Machine-learned estimates follow: all values approximate what the named method would give, and none is a calculation or measurement. Some random noise has been added.

For the defect in silicon-I made by adding interstitial Hf to the In3V complex (remark: all defects neutral), we find the ML-predicted HSE interstitial trapping energy to be 1.5 eV.
The ML-predicted HSE binding energy (positive if they attract) (between neutral defects) for the Ca<sub>Si</sub>–La<sub>Si</sub> complex in diamond cubic silicon is 2.5 eV.
With ML-predicted HSE, the Eb (positive means attraction) for neutral defects for a pair made of a ruthenium interstitial and a nitrogen interstitial in germanium is about 1.9 eV.
Applied to Te on Si's site next to interstitial Zn in diamond cubic Si (Fd-3m), ML-predicted HSE gives the binding energy of the complex (> 0 is attractive) for neutral defects as 0.26 eV.
Going by ML-predicted HSE, the binding energy (positive if they attract) (between neutral defects) for S on Si's site next to interstitial Fe in zinc-blende SiGe (F-43m, an ordered alloy) should be 1.3 eV.
For a substitutional niobium impurity adjacent to a substitutional strontium impurity (Nb_Si–Sr_Si) in silicon-I, the ML-predicted HSE binding energy of the complex for neutral pair from neutral constituents (positive if bound) is 3.2 eV.
The ML-predicted HSE data give the binding energy (positive if they attract) (between neutral defects) for Ca on Si's site next to O on Si's site in zinc-blende SiGe (F-43m, an ordered alloy) as 2.8 eV.
Property: pair binding energy (neutral defects, energy cost of separating the pair); system: the Cd-C pair (Cd_{Si}–C_{Si}) in zinc blende Si0.5Ge0.5 (long-range-ordered alloy); ML-predicted HSE value: 0.16 eV.
Next is the complex formed by a substitutional P dopant and an interstitial Na atom in Ge, where ML-predicted HSE puts the binding energy Eb (neutral pair from neutral constituents, energy cost of separating the pair) at 0.38 eV.
The ML-predicted HSE result for the total cluster binding energy of the dopant-decorated vacancy InSn3V in diamond cubic silicon (remark: all defects neutral) is about 3.87 eV.
For the binding energy (positive if they attract) (between neutral defects) of the Pt_Ge–Nᵢ pair in diamond-cubic Ge (Fd3̄m), ML-predicted HSE yields 0.9 eV.
Going by ML-predicted HSE, the association energy for neutral pair from neutral constituents (positive = bound) for P on Ge's site next to interstitial Al in zinc-blende SiGe (F-43m, an ordered alloy) should be about 1.0 eV.
The total neutral-cluster binding energy for a vacancy decorated with one As and one B on adjacent substitutional sites in diamond cubic Si (No. 227), according to ML-predicted HSE, is 2.72 eV.
The predicted overall cluster binding energy (all species neutral, positive when more stable than the fully separated parts) for a cluster of two Si and two Be substituted next to a vacancy in diamond-cubic Ge (Fd-3m), using ML-predicted HSE, is about 0.7 eV.
